# Approximate values from a learned model for known or invented materials (not simulated directly)

crystal & space group & case & theory & remark & result \\
\hline
SiZnO$_3$/Ge & - & - & ML-r2SCAN with hybrid band edges & a learned potential made the glass; this method failed a lab check & electron barrier height 2.21 eV \\
MnFe$_3$O$_4$ (manganese iron oxide) & No. 2 & - & ML-HSE06 hybrid DFT & - & predicted E$_{gap}$ 1.96 eV \\
film of NiAl(110) on TiO$_2$(100) (rutile type) & - & - & ML-r2SCAN+rVV10 with HSE06 band edges & - & Schottky barrier Φ$_n$ 0.29 eV \\
Na3BiSe3 & P213 & (100) surface & ML-r2SCAN+rVV10 & - & ionisation energy 4.95 eV \\
TlCl(110)/CaO(100) junction & - & - & ML-r2SCAN+rVV10 & this method failed a lab check & work of separation 0.52 J/m^2 \\
SrScIr$_2$Ge$_4$ (strontium scandium iridium germanide) & No. 71 & - & ML-r2SCAN meta-GGA & - & plasma frequency 3.24 eV \\
monoclinic Cd(OH)$_2$ & - & - & ML-r2SCAN meta-GGA & without LO-TO splitting & highest-frequency Γ mode without LO–TO splitting 3771 cm-1 \\
MoMn$_2$SiN & No. 123 & - & ML-r2SCAN meta-GGA & - & plasma frequency 3.66 eV \\